Predictions of a model fitted to DFT for possibly hypothetical materials (not simulated directly).

Calculations on a Ni2HfGe(20-21) slab (P63/mmc) with ML-r²SCAN yield a γ_surf of 2.17 J m⁻².

Calculations on a neutral vacant oxygen site (Va_O) in Hf12TiO7 (R-3) (O-rich) with ML-r²SCAN yield an E_form of 5.47 eV.

Calculations on lithium incorporated on the magnesium sublattice (Li_Mg) in Mg4Se3S (Pmn21) with ML-HSE06 (remark: further charges may be stable) yield a (+/0) charge transition level above the VBM of 0.34 eV.

With ML-r²SCAN, we obtain for an Au6In(10-10) slab (R-3) a γ_surf of 0.83 J m⁻².

With ML-r2SCAN+D3, we obtain for a-Ge0.21Si0.12Sb0.1Se0.57 (remark: a learned potential made the glass) an energy of formation of -0.22 eV per atom.

With ML-r2SCAN+rVV10, we obtain for In(101) on top of SiS2(010) (remark: this method failed a lab check) an interfacial work of separation of 0.23 J m⁻².

Calculations on F on the Ho site in Rb2KHoF6 (Fm-3m) with ML-HSE06 (remark: further charges may be stable; 4f levels left out) yield a (0/-) charge transition level above the VBM of 2.61 eV.

With ML-r2SCAN+rVV10 with HSE06 band edges, we obtain for promethium incorporated on the cadmium sublattice (Pm_Cd) in chalcopyrite CdSiSb2 (in the growth that favours it most) (remark: further charges may be stable) a defect formation energy E^f for a mid-gap Fermi level of 2.30 eV.